Surrogate-model predictions

| Formula | Theory | Interfacial work of separation [J/m²] |
|---|---|---|
| KN3 (112) [I4/mcm]/CuInO2 (11-20) [R-3m] junction | ML-estimated r2SCAN+rVV10 | 0.7 |
| Fm-3m ScB12(111) on Fd-3m LaRu2(111) | ML-estimated r2SCAN+rVV10 | 4.57 |